compound	theory	remark	estimated Tauc bandgap E_g [eV]
melt-quenched amorphous Hf₂₅.₆B₇.₆Na₂.₉O₆₄	ML-r²SCAN with HSE06's shift	a learned potential made the glass; this method failed a lab check	5.64